Task: estimate the ML-r²SCAN result for fluorite-type AuIn2.
Answer: electron-phonon resistivity at 300 K 7.1 μΩ-cm

Task: estimate the ML-r²SCAN result for Hf4As3S (#65).
Answer: electron-phonon resistivity at 300 K 37.5 μΩ-cm

Q: What does ML-r²SCAN give for ZrNi4B4 (#137)?
A: The electron-phonon resistivity at 300 K is 35.1 μΩ-cm.

Q: What does ML-r²SCAN give for Cu5Ir6 (#12)?
A: The electron-phonon resistivity at 300 K is 25.2 μΩ-cm.

Task: estimate the ML-r²SCAN result for ScV2Fe11SiB4 (P1).
Answer: electron-phonon resistivity at 300 K 72 μΩ-cm

Task: estimate the ML-r²SCAN result for La4Cu6Si5Sn5 (#99).
Answer: electron-phonon resistivity at 300 K 30.6 μΩ-cm

Task: estimate the ML-r²SCAN result for SnGeSbRh (#26).
Answer: electron-phonon resistivity at 300 K 34.9 μΩ-cm

Q: What does ML-GGA-PBEsol give for MgTi4N5 (#71)?
A: The electron-phonon resistivity at 300 K is 27.1 μΩ-cm.

Q: What does ML-r²SCAN give for Sr8ZnCd7As8 (P-4m2)?
A: The electron-phonon resistivity at 300 K is 67 μΩ-cm.

Q: What does ML-r²SCAN give for La5Th2In3Co8Pt6 (#194)?
A: The electron-phonon resistivity at 300 K is 106 μΩ-cm.

Task: estimate the ML-r²SCAN result for Ba2YbReO6 (#225).
Answer: electron-phonon resistivity at 300 K 64 μΩ-cm

Task: estimate the ML-r²SCAN result for Li3Hf6Si3Ni3Pb (P4mm).
Answer: electron-phonon resistivity at 300 K 45.9 μΩ-cm